## CuGaSeS [I2₁2₁2₁, No. 24], aluminum dopant on a gallium site
an ML model of the study of a defect (r2SCAN, against HSE06's band edges) results
remark: further charges may be stable
E_f(defect) at EF = (EV + EC)/2 for the most favorable chemical potentials: 0.0 eV

## ScAlCO [P63mc], B on C's site, in the growth that favours it most
ML-r2SCAN with HSE06 band edges results
remark: further charges may be stable
E_form (EF at midgap): 1.9 eV

## MgP3 [P-1], Ag on P's site, in the growth that favours it most
ML-r2SCAN with HSE06 band edges results
remark: further charges may be stable
E_form (EF at midgap): 1.9 eV

## LuBiO₃ [C2/c, No. 15], fluorine dopant on an oxygen site, in the growth that favours it most
ML-r2SCAN with HSE06 band edges results
remark: further charges may be stable
E_form (EF at midgap): 0.0 eV

## InSe [R3m], Br on Se's site, in the growth that favours it most
ML-r2SCAN+rVV10 with HSE06 band edges results
remark: further charges may be stable
E_form (EF at midgap): 0.6 eV

## Ta₂O₅ [C2/c, No. 15], chlorine dopant on an oxygen site, in the growth that favours it most
ML-r2SCAN with HSE06 band edges results
remark: further charges may be stable
E_form (EF at midgap): 0.0 eV

## Al₂SbAs [I4̄2d, No. 122], magnesium dopant on an aluminum site
an ML model of the study of a defect (r2SCAN+rVV10, against HSE06's band edges) results
remark: further charges may be stable
E_f(defect) at EF = (EV + EC)/2 for the most favorable chemical potentials: 0.4 eV

## In₂S₃ [I4₁/amd, No. 141], zinc dopant on an indium site, in the growth that favours it most
ML-r2SCAN with HSE06 band edges results
remark: further charges may be stable
E_form (EF at midgap): 0.9 eV

## Sr₆CaHf(BO₃)₆ [R3̄, No. 148], terbium dopant on a calcium site, in the growth that favours it most
ML-r2SCAN with HSE06 band edges results
remark: further charges may be stable
E_form (EF at midgap): -0.7 eV

## Cd₃ZnTe₄ [P4̄3m, No. 215], calcium dopant on a zinc site, in the growth that favours it most
ML-r2SCAN+rVV10 with HSE06 band edges results
remark: further charges may be stable
E_form (EF at midgap): 0.9 eV

## SbS₃N [Pnma, No. 62], zinc dopant on a sulfur site, in the growth that favours it most
ML-r2SCAN+rVV10 with HSE06 band edges results
remark: further charges may be stable
E_form (EF at midgap): 2.2 eV

## SnGa₂Se₆ [Cmce, No. 64], tin vacancy defect, in the growth that favours it most
ML-r2SCAN with HSE06 band edges results
remark: further charges may be stable
E_form (EF at midgap): 1.3 eV

## Rb₂ZrBi₂ [Ibam, No. 72], silicon dopant on a bismuth site
an ML model of the study of a defect (r2SCAN+rVV10, against HSE06's band edges) results
remark: further charges may be stable
E_f(defect) at EF = (EV + EC)/2 for the most favorable chemical potentials: 1.0 eV

## KRa2YTe4 [Cmmm], Te vacancy
an ML model of the study of a defect (r2SCAN+rVV10, against HSE06's band edges) results
remark: further charges may be stable
E_f(defect) at EF = (EV + EC)/2 for the most favorable chemical potentials: 0.1 eV

## Cu₂HgIn₂S₅ [Cm, No. 8], copper vacancy defect, in the growth that favours it most
ML-r2SCAN with HSE06 band edges results
remark: further charges may be stable
E_form (EF at midgap): 0.3 eV

## Ra₃Te₂O₉ [P6₃/mmc, No. 194], potassium dopant on a radium site
an ML model of the study of a defect (r2SCAN, against HSE06's band edges, with one trapped carrier's self-interaction removed) results
remark: further charges may be stable
E_f(defect) at EF = (EV + EC)/2 for the most favorable chemical potentials: 0.5 eV